Surrogate-model predictions

V (100)/MoP (10-11) interface
functional: ML-estimated r²SCAN+rVV10
work of separation: 4.51 J/m2

Ag (111)/LiGaO2 (010) interface
functional: ML-estimated r²SCAN+rVV10
remark: this method failed a lab check: a work of adhesion's change between two substrates
work of separation: 0.86 J/m2

Pd (110)/CuS2 (110) interface
functional: ML-estimated r²SCAN+rVV10
work of separation: 2.79 J/m2

Pd (110)/Zn3P2 (100) interface
functional: ML-estimated r²SCAN+rVV10
remark: this method failed a lab check: work of separation
work of separation: 3.13 J/m2